Surrogate-model predictions

According to estimated HSE06, Ga on C's site next to interstitial Cu in diamond has a binding energy (Fermi level at the valence band's top) of 1.03 eV.
According to ML-predicted HSE06, the Cu_Hf-In_Hf complex in monoclinic HfO2 has a binding energy (positive if they attract) (Cu_Hf(-1) + In_Hf(-1) → Cu_Hf–In_Hf(-2)) of 0.18 eV.
According to ML-estimated HSE06, C on P's site next to interstitial H in zinc-blende GaP has a binding energy (positive if they attract) (C_P(-1) + H_i(-1) → C_P–H_i(-2)) of 0.05 eV.
At the surrogate HSE06 level, Cd at a site normally held by Zr and the Sr_Zr substitutional defect side by side in monoclinic ZrO2 shows a binding energy associated with Cd_Zr(-1) + Sr_Zr(0) → Cd_Zr–Sr_Zr(-1) of 1.13 eV.